ML-r2SCAN+rVV10 gives a two-layer AgInI₄O₁₂ slab (remark: this method failed a lab check) a work of separation W_sep of 0.777 J/m².

ML-r2SCAN+rVV10 predicts that As₀.₃₃S₀.₃₁Ga₀.₂Sb₀.₁₆ glass (remark: a learned potential made the glass) has a Young's modulus of elasticity of 38.5 GPa.

ML-DFT (r2SCAN) gives RaNaH₃ (Pm3̄m, No. 221) an E_form of -0.45 eV atom⁻¹.

ML-DFT (r2SCAN) predicts that HgI (P42/ncm) has a bulk elastic modulus of 11.0 GPa.

ML-r2SCAN+rVV10 with HSE06 band edges predicts that monolayer Bi₂Se₃ on a TaN(110) electrode (remark: this method failed a lab check) has a Schottky barrier to the conduction band of -0.52 eV.

ML-HSE06+SOC gives the junction between Al₀.₅₆₂₅Ga₀.₄₃₇₅N and In₀.₁₂₅Al₀.₆₂₅Ga₀.₂₅N, (101̄0) orientation, at the in-plane lattice constant of GaN (remark: this method failed a lab check) an E_c(In₀.₁₂₅Al₀.₆₂₅Ga₀.₂₅N) - E_c(Al₀.₅₆₂₅Ga₀.₄₃₇₅N) of -0.31 eV.

ML-r2SCAN with HSE06's shift predicts that Al₀.₄₄Ba₀.₃₁Ti₀.₂₅Ox glass (remark: a learned potential made the glass; this method failed a lab check) has an estimated optical band gap E_g from the Tauc plot of 4.83 eV.

ML-DFT (r2SCAN) gives non-crystalline Co₀.₇₄B₀.₁₇Fe₀.₀₉ (remark: a learned potential made the glass; the modulus is about 15% above a fully relaxed glass's) a Young's modulus of elasticity of 172 GPa.

ML-r2SCAN+rVV10 with HSE06 band edges gives the CuPd(110)–SnO₂(101) interface a Schottky barrier to the conduction band of 0.17 eV.

ML-DFT (r2SCAN) predicts that a (010)-oriented FeTl₄Ba₄Ge₂Se₁₂ surface (P1̄, No. 2) has an ionization energy of 4.61 eV.

ML-r2SCAN+rVV10 predicts that LaSr₂LiTe₄ (P1̄, No. 2) has an effective hole mass of 0.84 m_0.

ML-r2SCAN+rVV10 with HSE06 band edges predicts that GdVO₄(100) (I4₁/amd) grown on CuAlS₂(110) (I4̄2d) (remark: 4f levels left out) has an E_v(GdVO₄) - E_v(CuAlS₂) of -3.13 eV.

an ML model of a dielectric-dependent hybrid+SOC predicts that the junction between β-Al₀.₅In₀.₂₅Ga₁.₂₅O₃ and β-Al₀.₇₅Ga₁.₂₅O₃, (2̄01) orientation, at the in-plane lattice constant of β-Ga₂O₃ (remark: this method failed a lab check) has an E_c(β-Al₀.₇₅Ga₁.₂₅O₃) - E_c(β-Al₀.₅In₀.₂₅Ga₁.₂₅O₃) of 0.30 eV.

ML-DFT-PBEsol predicts that a (100)-oriented Nb₅As₄ surface (Pnma, No. 62) has a surface energy γ of 1.60 J/m².

ML-r2SCAN+rVV10 predicts that amorphous Fe55Al40Ge5 oxide (remark: a learned potential made the glass) has a formation energy of -2.54 eV atom⁻¹.

ML-r2SCAN+rVV10 with HSE06 band edges predicts that Li₂O(111) (Fm3̄m) grown on Ba₃P₁₄(011) (P2₁/c) has an E_v(Li₂O) - E_v(Ba₃P₁₄) of -0.22 eV.

ML-DFT (r2SCAN) predicts that MgCoBi (Pnma) has a plasma frequency ω_p of 2.07 eV.

ML-DFT (r2SCAN) predicts that AlSi₁₇Sb (P3m1, No. 156) has an E_form of 0.03 eV atom⁻¹.

ML-r2SCAN+U gives CrFeCaO₄ (Pmc2₁, No. 26) a bulk elastic modulus of 177 GPa.

ML-DFT (r2SCAN) predicts that Se₀.₅₂As₀.₃Ga₀.₁₈ glass (remark: a learned potential made the glass) has a dielectric constant κ (static) of 13.0.

ML-r2SCAN+rVV10 with HSE06 band edges gives monolayer BiOCl on Tl(0001) (remark: this method failed a lab check) a Schottky barrier to the conduction band of -0.42 eV.

ML-r2SCAN+rVV10 predicts that Hf₀.₄₄Ta₀.₃₃Lu₀.₂₃Ox glass (remark: a learned potential made the glass) has a mass density ρ_m of 8.93 g/cc.

ML-hybrid DFT (HSE06) gives KLa2ScO6 (R-3) a clamped-ion dielectric permittivity ε(∞) of 3.66.

ML-DFT (r2SCAN) gives MoLu deposited on a-SiO₂ (remark: a learned potential made the glass) an ideal work of separation with unrelaxed surfaces of 2.65 J/m².